At the ML-r²SCAN+rVV10 level, H2FeOF3 (space group P21/c) shows an electron effective mass of 35 electron masses. According to ML-DFT (r2SCAN), K3Sr2NpO6 (space group C2/m) has an electron effective mass of 16.7 electron masses. According to ML-DFT (r2SCAN), SrNd2Ta2O9 (space group I4/mmm) has an electron effective mass of 0.65 electron masses. At the ML-DFT (r2SCAN) level, Cs5NpO6 (space group C2/m) shows an electron effective mass of 33 electron masses. According to ML-DFT (r2SCAN), Ag3Y3PuS8 (space group P63mc) has an electron effective mass of 11.7 electron masses. At the ML-DFT (r2SCAN) level, BaHf2Ti6Zn7N16 (space group C2/c) shows an electron effective mass of 1.26 electron masses. At the ML-r²SCAN+rVV10 level, nitrate of soda (NaNO3) (space group Pnma) shows an electron effective mass of 3.7 electron masses. According to ML-DFT (r2SCAN), GaVO4 (space group I-4) has an electron effective mass of 2.8 electron masses. At the ML-r²SCAN+rVV10 level, K7ScBe4As2P4 (space group P-6m2) shows an electron effective mass of 0.89 electron masses. At the ML-r²SCAN+rVV10 level, MnGa2TeS3 (space group P1) shows an electron effective mass of 1.41 electron masses. At the ML-r²SCAN+rVV10 level, C5F9N2O8Pd (space group C2221) shows an electron effective mass of 16.0 electron masses. According to ML-r²SCAN+U, Rb3Co2F9 (space group C2) has an electron effective mass of 48 electron masses. According to ML-DFT (r2SCAN), ordered Hf0.0625Ti0.9375S2 (space group R-3m) has an electron effective mass of 0.62 electron masses. According to ML-DFT (r2SCAN), KLu(SiO3)2 (space group C2/c) has an electron effective mass of 0.47 electron masses. At the ML-r²SCAN+rVV10 level, YInS3 (space group R3m) shows an electron effective mass of 0.31 electron masses. At the ML-r²SCAN+rVV10 level, C15H12BF4N3O (space group P-1) shows an electron effective mass of 5.3 electron masses. At the ML-DFT (r2SCAN) level, cubic elpasolite Cs2KYF6 shows an electron effective mass of 0.48 electron masses. At the ML-DFT (r2SCAN) level, MgCGe2O6 (space group Ama2) shows an electron effective mass of 0.90 electron masses. At the ML-r²SCAN+rVV10 level, Tl3BrF2 (space group P21/m) shows an electron effective mass of 0.49 electron masses. According to ML-r²SCAN+rVV10, Cs2RbInO3 (space group C2/m) has an electron effective mass of 0.40 electron masses. At the ML-DFT (r2SCAN) level, Na2InTiS4 (space group P2/m) shows an electron effective mass of 1.19 electron masses. According to ML-r²SCAN+rVV10, Bi2Ga4O9 (space group Pbam) has an electron effective mass of 0.60 electron masses. According to ML-r²SCAN+U, K3NpF6 (space group Fm-3m) has an electron effective mass of 0.55 electron masses. At the ML-r²SCAN+rVV10 level, SnNbF6 (space group P42/nmc) shows an electron effective mass of 11.6 electron masses. At the ML-r²SCAN+rVV10 level, NiAu4S3 (space group C2/c) shows an electron effective mass of 0.55 electron masses. According to ML-DFT (r2SCAN), Be2SiSe4 (space group I-42m) has an electron effective mass of 0.50 electron masses. At the ML-DFT (r2SCAN) level, CsGd(SeO4)2 (space group C2221) shows an electron effective mass of 0.67 electron masses. According to ML-DFT (r2SCAN), KDyO2 (space group R-3m) has an electron effective mass of 0.67 electron masses. According to ML-r²SCAN, over all directions, MgAlIrS4 (space group Imma) has an electron effective mass of 0.49 electron masses. At the ML-DFT (r2SCAN) level, bismuth magnesium titanate (Bi2MgTiO6) (space group P4mm) shows an electron effective mass of 0.38 electron masses. According to ML-DFT (r2SCAN), SnOsF6 (space group R-3) has an electron effective mass of 21.8 electron masses. According to ML-r²SCAN+U, CrCdCu3AsO8 (space group P-4) has an electron effective mass of 3.8 electron masses.